Q: What does ML-r2SCAN with HSE06 band edges give for a native sulfur interstitial (S_i) in Mg4 S5 Sr1 in P2/c (in the growth environment that most promotes this defect) (remark: further charges may be stable)?
A: The midgap formation energy is 1.44 eV.

Task: estimate the ML-r2SCAN+rVV10 result for BL ThSe3 (remark: this method failed a lab check).
Answer: work of adhesion (Wad) 0.277 J m-2

Q: What does ML-r2SCAN+rVV10 with HSE06 band edges give for Au(111) on ThO2(110) (fluorite structure)?
A: The n-type barrier height is 4.31 eV.

Task: estimate the ML-r2SCAN+rVV10 with HSE06 band edges result for oxygen replacing arsenic (O_As) in ordered Hg0.5Zn0.5As2 in P4_1 (in the growth environment that most promotes this defect) (remark: further charges may be stable).
Answer: midgap formation energy 1.90 eV

Q: What does ML-r2SCAN with HSE06 band edges give for Ta3Au on AlN(000-1) (remark: this method failed a lab check)?
A: The n-type barrier height is 1.96 eV.

Task: estimate the ML-r2SCAN meta-GGA result for Sc1 Ta3 Zn4 in P4/mmm.
Answer: bulk modulus K 142 GPa

Q: What does ML-r2SCAN+rVV10 give for Cs6 P4 Re1 in P6_3mc?
A: The estimated energy gap is 0.00 eV.

Q: What does ML-r2SCAN meta-GGA give for the (130) surface of BaCoUS3 in Cmcm?
A: The surface energy per unit area is 0.56 J m-2.